Machine-learning estimates, not calculations

The Ti–Si complex (Ti_Al–Si_Al) in theta-Al2O3 was studied in ML-predicted HSE06, where its binding energy ((Si_Al–Ti_Al)⁰ from Si_Al⁺¹ + Ti_Al⁻¹, > 0 is attractive) equals 0.74 eV.

The Ni–C complex (Ni_i–C_i) in wurtzite GaN (P63mc) was studied in ML-estimated HSE06, where its binding energy ((C_i–Ni_i)⁺³ from C_i⁺² + Ni_i⁺¹, > 0 is attractive) equals -0.78 eV.

Within estimated HSE06, Cd on Zr's site next to interstitial O in monoclinic ZrO2 (P21/c) (remark: shallow levels aren't counted) is found to have a (-2/0) charge transition level above the VBM of 1.63 eV.

Within ML-estimated HSE06, the P–O complex (P_Si–O_Si) in diamond cubic Si (Fd-3m) (remark: shallow levels aren't counted) is found to have an acceptor ionization energy (-1/0) of 1.03 eV.